Surrogate-model predictions

estimated r2SCAN meta-GGA predicts that the Ru–vacancy pair moving on the C sublattice in 3C-silicon carbide (2- charge state) has a migration barrier of 4.4 eV.
surrogate HSE06 hybrid DFT gives interstitial Fe complexed with F substituting for O (Fe(i)–F(O)) in monoclinic zirconia (P21/c) (remark: shallow levels aren't counted) a (2+/+) charge transition level above the VBM of 3.41 eV.
ML-estimated HSE06 hybrid DFT predicts that Sn substituting for Al complexed with Sn substituting for Al (Sn(Al)–Sn(Al)) in α-alumina has an association energy (neutral defects, positive if bound) of 1.2 eV.
ML-estimated HSE06 hybrid DFT gives Si substituting for Hf complexed with Sc substituting for Hf (Si(Hf)–Sc(Hf)) in hafnium oxide (Pca21) (remark: shallow levels aren't counted) a donor ionization energy (+/0) of 5.35 eV.
ML-estimated r2SCAN meta-GGA gives the Sb–vacancy pair moving on the Al sublattice in aluminum nitride (3- charge state) a migration barrier of 2.67 eV.
estimated HSE06 hybrid DFT gives Si substituting for Hf complexed with F substituting for O (Si(Hf)–F(O)) in HZO (Pc) (chemically ordered alloy) an association energy (F(O)⁻ + Si(Hf)²⁻ ⇌ (F(O)-Si(Hf))³⁻, positive if bound) of 0.79 eV.